Machine-learning estimates for known or invented materials (not simulated directly):

Calculations on ZrZn<sub>2</sub>In<sub>2</sub> (#139) with ML-DFT (r2SCAN) yield a reflectance (λ = 633 nm) of 55.9 %.
Calculations on Fe<sub>3</sub>RuAl<sub>4</sub> (#139) with ML-DFT (r2SCAN) yield a reflectance (λ = 633 nm) of 53.0 %.
With ML-DFT (r2SCAN), we obtain for YPdAs (Pnma) a reflectance (λ = 633 nm) of 47.2 %.
With ML-DFT (r2SCAN), we obtain for LaNiPdAs<sub>2</sub> (#129) a reflectance (λ = 633 nm) of 44.5 %.